crystal  space group  case  theory  remark  result
Os(0001) bonded to YVO4(100)  -  -  ML-r2SCAN+rVV10 with HSE06 band edges  -  n-type SBH 0.59 eV
Hg0.375Cd0.625S/Hg0.375Cd0.625S0.875Te0.125 on InP(001)  -  -  ML-HSE06 + SOC  this method failed a lab check  VBO (Hg0.375Cd0.625S relative to Hg0.375Cd0.625S0.875Te0.125) -0.33 eV
CdFeTe2  P-4m2  Te on Fe's site, in the growth that favours it most  ML-r2SCAN+rVV10 with HSE06 band edges  further charges may be stable  formation energy (E_F = E_g/2) 1.52 eV
CrGaNi7Pd7  P-1  -  ML-r2SCAN, quasi-harmonic to first order  -  α_V/3 at 300 K (r2SCAN) 13.0 ppm/K
Sb  R-3m  dilute P impurity  ML-r2SCAN+rVV10  -  solution energy relative to the elemental solute 0.44 eV
Cu(111) bonded to brookite-structured TiO2(110)  -  -  ML-r2SCAN+rVV10  this method failed a lab check  reversible work per unit area to separate the interface into two free surfaces 0.85 J/m²
Zr2Ta3Ga4  P21/c  -  ML-DFT (r2SCAN)  -  ħω_p 2.62 eV
trigonal Ti6O(0001) grown on cubic CoSi2(111)  -  -  ML-r2SCAN+rVV10  this method failed a lab check  work per unit area to separate the interface into two free surfaces 4.50 J/m²
palmierite-type Sr3V2O8(01-12) slab  -  from the bulk band edges  ML-DFT (r2SCAN)  -  ionization energy 6.58 eV
Ca4LaO(BO3)3  Cm  N substituting for O  ML-r2SCAN with HSE06 band edges  further charges may be stable  ε(0/1-) − E_v 2.58 eV
Si0.28125Ge0.71875/Si0.15625Ge0.84375 heterostructure, coherently strained to (001)-oriented Si0.75Ge0.25  -  -  ML-HSE06 + SOC  this method failed a lab check  VBO (Si0.28125Ge0.71875 relative to Si0.15625Ge0.84375) -0.13 eV
In0.8125Ga0.1875As/In0.1875Al0.8125As on GaAs(001)  -  -  ML-HSE06 + SOC  this method failed a lab check  VBO (In0.8125Ga0.1875As relative to In0.1875Al0.8125As) 0.64 eV
Al5As4P(100) slab  I-4  -  ML-r2SCAN+rVV10  -  ionization energy 5.67 eV
Er2Al4O9  P-3c1  -  ML-hybrid DFT (HSE06)  4f levels left out  estimated E_g 6.71 eV
Fe  Pm-3n  dilute Mn solute  ML-DFT (r2SCAN)  -  solution energy relative to the elemental solute 0.25 eV
V3CrCo6Ir6Ru4  Pc  -  ML-DFT (r2SCAN)  -  E_form -0.18 eV per atom
Fm-3m ZrO2(111) on P42/mnm SnO2(110)  -  -  ML-r2SCAN+rVV10  this method failed a lab check  work per unit area to separate the interface into two free surfaces 1.62 J/m²
TaNpSi  Pnma  -  ML-DFT (r2SCAN)  -  E_form -0.42 eV per atom
CaTi on top of Al2O3  -  -  ML-DFT (r2SCAN)  a learned potential made the glass; this method failed a lab check  effective work function (EWF) 3.27 eV
KTaBr3Cl3  Fm-3m  -  ML-hybrid DFT (HSE06)  -  estimated E_g 3.13 eV
Sr3InRhO6  R-3c  temp. 300 K  ML-DFT (r2SCAN)  -  lattice thermal conductivity κ_l in the absence of isotopic disorder 5.7 W/mK
Se13Si3(110) slab  P4/mmm  -  ML-DFT (r2SCAN)  -  ΔE_H* (r2SCAN) 0.34 eV
cubic NaBr(110)/orthorhombic SrSnO3(010) interface, coincidence cell 4  -  -  ML-r2SCAN+rVV10 with HSE06 band edges  -  VBO (NaBr relative to SrSnO3) 0.52 eV
Cu2InGaTe2Se2  C2  Mg substituting for In  ML-r2SCAN+rVV10 with HSE06 band edges  further charges may be stable  ε(0/1-) − E_v 0.03 eV
BaNd2O4  Pnma  V_Ba migration, ion charge: 2, path: the easiest  ML-HSE06 on a learned potential's paths  -  migration energy barrier 0.69 eV
Ta3Sb/AlP(001) contact  -  -  ML-DFT (r2SCAN)  -  specific interfacial energy 1.07 J/m²
1L WSi2N4 on a PdBi2 electrode  -  -  ML-r2SCAN+rVV10  -  W_ad (unrelaxed) 0.31 J/m²
Ba/CdZnTe2(001) contact  -  -  ML-DFT (r2SCAN)  -  specific interfacial energy -3.92 J/m²
Zn(0001) bonded to SrO-terminated SrTiO3(001)  -  -  ML-r2SCAN+rVV10  this method failed a lab check  reversible work per unit area to separate the interface into two free surfaces 0.73 J/m²
Ag2SnTeSe2  Cmc21  Ni on Sn's site  ML-DD-RSH-CAM  further charges may be stable  ε(0/1-) − E_v 0.11 eV
Ni2Cu3Ga3  P-62m  -  ML-DFT (r2SCAN)  -  E_form -0.18 eV per atom
tetragonal Sr2MgMoO6  -  Se substituting for Mg  ML-r2SCAN with HSE06 band edges  further charges may be stable  ε(1+/0) − E_v 3.17 eV